Machine-learning estimates, not calculations

We ran ML-r2SCAN+rVV10 on Pnnm NiSb2(110) on Fd-3m MgAl2O4(100) (remark: this method failed a lab check: work of separation) and found that its interfacial work of separation is 1.17 J m-2. When an orthorhombic CoB (210)/monoclinic HfTe3 (001) stack is calculated with ML-r2SCAN+rVV10, the interfacial work of separation is 1.02 J m-2. When a L12-ordered CuAu3 (110)/cubic Sc4C3 (110) stack is calculated with ML-r2SCAN+rVV10 (remark: this method failed a lab check: work of separation), the interfacial work of separation is 3.04 J m-2. We ran ML-r2SCAN+rVV10 on Cmcm ZrGe2(001) on Fm-3m HgPo(100) and found that its interfacial work of separation is 1.06 J m-2. We ran ML-r2SCAN+rVV10 on P21/m NbSe3(001) on I4/m Ti4O5(101) and found that its interfacial work of separation is 2.55 J m-2. When a cubic YbHg (111)/cubic MgPd (100) stack is calculated with ML-r2SCAN+rVV10, the interfacial work of separation is 2.73 J m-2. When W (110) bonded to MnP-structured PtSi (011) is calculated with ML-r2SCAN+rVV10 (remark: this method has passed no lab check, and failed one on pairs that react), the interfacial work of separation is 3.83 J m-2. We ran ML-r2SCAN+rVV10 on a trigonal Co2AlSi2 (01-11)/tetragonal SrWO4 (101) stack (remark: this method failed a lab check: work of separation) and found that its interfacial work of separation is 0.7 J m-2. When P-6m2 ZrTe(11-20) on Pm-3m YbIn(100) is calculated with ML-r2SCAN+rVV10, the interfacial work of separation is 1.73 J m-2. When P63/mmc Hf(0001) on Fm-3m LaBi(100) is calculated with ML-r2SCAN+rVV10, the interfacial work of separation is 1.97 J m-2. We ran ML-r2SCAN+rVV10 on a monoclinic Ba2ZnO3 (001)/tetragonal Pb2ZrTiO6 (110) [perovskite (100)] stack and found that its interfacial work of separation is 2.02 J m-2. When a marcasite-type NiSb2 (010)/cubic YIr2 (110) stack is calculated with ML-r2SCAN+rVV10, the interfacial work of separation is 2.84 J m-2.